ML-r2SCAN meta-GGA gives amorphous Si85Sc9Ta6 oxynitride with 8% N (remark: a learned potential made the glass) a formation energy E_f of -2.78 eV atom⁻¹. ML-r2SCAN meta-GGA gives Sr3GaGe2Ir3 (Fm-3m) (remark: without LO-TO splitting) an ω_max(Γ) of 236 cm⁻¹. ML-HSE06+SOC predicts that the interface of gallium antimonide with InAlAs (In fraction 0.0625), pseudomorphic on GaSb(001) (remark: this method failed a lab check) has a valence band offset (first layer relative to the second layer) of 0.80 eV. ML-r²SCAN+rVV10 with HSE06 band edges predicts that the iridium(111)/aluminum fluoride (01−12) (rhombohedral trifluoride structure) interface has an electron injection barrier of 2.41 eV. ML-r2SCAN meta-GGA predicts that the Co5Rh(010) surface (Cmmm) has a specific surface energy of 2.43 J/m2. ML-r²SCAN+rVV10 with HSE06 band edges predicts that a fcc palladium(100)/trigonal magnesium iodide (0001) stack (remark: this method failed a lab check) has an electron injection barrier of 1.38 eV. ML-r2SCAN meta-GGA gives a single antimony impurity atom in Rh (rhodium) a heat of solution with respect to the pure elemental solute of -0.50 eV. ML-r2SCAN meta-GGA predicts that LaRuSn3 (I4mm) has a heat of formation of -0.51 eV atom⁻¹.